Estimates from a network trained on simulations for materials that may not exist (not simulated directly):

ML-r2SCAN+rVV10 run on a-As23Ge42Na35 (remark: a learned potential made the glass) finished: mass density ρ_m = 4.21 g/cc
ML-r2SCAN+rVV10 run on amorphous Si51B43P6 oxide (remark: a learned potential made the glass) finished: mass density ρ_m = 2.08 g/cc